Estimates from a network trained on simulations for materials that may not exist (not calculations)

As_Se in B3AsSe2 (R3m, #160) (at the defect's most favorable μ limit) was studied in ML-r²SCAN+rVV10 with HSE06 band edges (remark: further charges may be stable), where its formation energy E_f of the defect with charge +2 for a Fermi level at the top of the valence band equals 2.20 eV.
Within ML-r²SCAN with HSE06 band edges, Ta_i in TmTaO4 (C2/c, #15) (at the defect's most favorable μ limit) (remark: further charges may be stable) is found to have a formation energy E_f of the defect with charge +2 for a Fermi level at the top of the valence band of -3.04 eV.
Interstitial Ga in Ga3ScP4 (I-42m) (in the growth that favours it most) was studied in ML-r²SCAN with HSE06 band edges (remark: further charges may be stable), where its formation energy E_f of the defect with charge +2 for a Fermi level at the top of the valence band equals 0.53 eV.
Vac_Bi in BiAs (P63mc, #186) (at the defect's most favorable μ limit) was studied in ML-r²SCAN with HSE06 band edges (remark: further charges may be stable), where its formation energy E_f of the defect with charge +2 for a Fermi level at the top of the valence band equals 2.07 eV.
N_O in Li2Ta4O11 (R-3c, #167) (at the defect's most favorable μ limit) was studied in ML-r²SCAN with HSE06 band edges (remark: further charges may be stable), where its formation energy E_f of the defect with charge +2 for a Fermi level at the top of the valence band equals -1.95 eV.
Vac_Cd in CdS (F-43m, #216) (at the defect's most favorable μ limit) was studied in ML-r²SCAN+rVV10 with HSE06 band edges (remark: further charges may be stable), where its formation energy E_f of the defect with charge +2 for a Fermi level at the top of the valence band equals 1.24 eV.
Si on Sb's site in Bi2BSbO6 (R-3) (in the growth that favours it most) was studied in ML-r²SCAN with HSE06 band edges (remark: further charges may be stable), where its formation energy E_f of the defect with charge +2 for a Fermi level at the top of the valence band equals 0.60 eV.
Within ML-r²SCAN with HSE06 band edges, Si_Hg in Ag2HgSiS4 (I-42m, #121) (at the defect's most favorable μ limit) (remark: further charges may be stable) is found to have a formation energy E_f of the defect with charge +2 for a Fermi level at the top of the valence band of -0.23 eV.
Interstitial Cr in CsBeCrS3 (Cmcm) (in the growth that favours it most) was studied in ML-r²SCAN+rVV10 with HSE06 band edges (remark: further charges may be stable), where its formation energy E_f of the defect with charge +2 for a Fermi level at the top of the valence band equals 0.08 eV.
Vac_O in C13H13NO4 (C2, #5) (at the defect's most favorable μ limit) was studied in ML-r²SCAN with HSE06 band edges (remark: further charges may be stable), where its formation energy E_f of the defect with charge +2 for a Fermi level at the top of the valence band equals 0.59 eV.
Sc_Ta in Sc4Ta3Sb9O36 (P321, #150) (at the defect's most favorable μ limit) was studied in ML-r²SCAN with HSE06 band edges (remark: further charges may be stable), where its formation energy E_f of the defect with charge +2 for a Fermi level at the top of the valence band equals 2.38 eV.
Sb_W in ordered Sb2Mo0.5W0.5O8 (Cm, #8) (at the defect's most favorable μ limit) was studied in ML-r²SCAN with HSE06 band edges (remark: further charges may be stable), where its formation energy E_f of the defect with charge +2 for a Fermi level at the top of the valence band equals 0.42 eV.
Within ML-r²SCAN+rVV10 with HSE06 band edges, Cr_Ti in Ba2TiS4 (P21/m, #11) (at the defect's most favorable μ limit) (remark: further charges may be stable) is found to have a formation energy E_f of the defect with charge +2 for a Fermi level at the top of the valence band of -0.82 eV.
Within ML-r²SCAN+rVV10 with HSE06 band edges, Vac_Te in Cd3BeTe4 (P-43m, #215) (at the defect's most favorable μ limit) (remark: further charges may be stable) is found to have a formation energy E_f of the defect with charge +2 for a Fermi level at the top of the valence band of 0.51 eV.
O_i in Al2GeO5 (P-1, #2) (at the defect's most favorable μ limit) was studied in ML-r²SCAN with HSE06 band edges (remark: further charges may be stable), where its formation energy E_f of the defect with charge +2 for a Fermi level at the top of the valence band equals 2.45 eV.
Vac_Pd in PdAs2O4 (P21/c, #14) (at the defect's most favorable μ limit) was studied in ML-r²SCAN+rVV10 with HSE06 band edges (remark: further charges may be stable), where its formation energy E_f of the defect with charge +2 for a Fermi level at the top of the valence band equals 2.51 eV.
Within ML-r²SCAN with HSE06 band edges, Sr_Zn in Sn2SrZnS4 (I-42m, #121) (at the defect's most favorable μ limit) (remark: further charges may be stable) is found to have a formation energy E_f of the defect with charge +2 for a Fermi level at the top of the valence band of 2.12 eV.
Within ML-r²SCAN with HSE06 band edges, N_O in delta-SrSiO3 (at the defect's most favorable μ limit) (remark: further charges may be stable) is found to have a formation energy E_f of the defect with charge +2 for a Fermi level at the top of the valence band of 0.52 eV.
Vac_Mg in CaMgSe2 (Pmc21, #26) (at the defect's most favorable μ limit) was studied in ML-r²SCAN+rVV10 with HSE06 band edges (remark: further charges may be stable), where its formation energy E_f of the defect with charge +2 for a Fermi level at the top of the valence band equals 0.65 eV.
Zn_S in ordered Mg0.5Zn0.5S (Pmn21, #31) (at the defect's most favorable μ limit) was studied in ML-r²SCAN+rVV10 with HSE06 band edges (remark: further charges may be stable), where its formation energy E_f of the defect with charge +2 for a Fermi level at the top of the valence band equals -1.10 eV.
Within ML-r²SCAN with HSE06 band edges, Vac_S in Mn2Si3Pd3S12 (Cm, #8) (at the defect's most favorable μ limit) (remark: further charges may be stable) is found to have a formation energy E_f of the defect with charge +2 for a Fermi level at the top of the valence band of 0.57 eV.
Within ML-r²SCAN with HSE06 band edges, interstitial O in BaMoO3(SeO3) (P21/c) (in the growth that favours it most) (remark: further charges may be stable) is found to have a formation energy E_f of the defect with charge +2 for a Fermi level at the top of the valence band of 0.28 eV.
Te_Zn in ordered Mg0.5Zn0.5Te (Pmn21, #31) (at the defect's most favorable μ limit) was studied in ML-r²SCAN+rVV10 with HSE06 band edges (remark: further charges may be stable), where its formation energy E_f of the defect with charge +2 for a Fermi level at the top of the valence band equals 0.90 eV.
Within ML-r²SCAN with HSE06 band edges, Mo_Th in K4ThMo4O16 (C2/c, #15) (at the defect's most favorable μ limit) (remark: further charges may be stable) is found to have a formation energy E_f of the defect with charge +2 for a Fermi level at the top of the valence band of -3.42 eV.